Machine-learning estimates, not calculations

4H-CSi [P63mc], complex of a K interstitial defect and B on the Si site / surrogate HSE06 hybrid DFT / binding energy of the complex (positive means attraction) for Fermi level at the valence band maximum 0.64 eV